Machine-learning estimates, not calculations

ML-r2SCAN+rVV10 gives fcc Cu(100) on tetragonal LaCuOSe(102) (remark: this method failed a lab check: work of separation) an interfacial work of separation of 1.3 J m-2.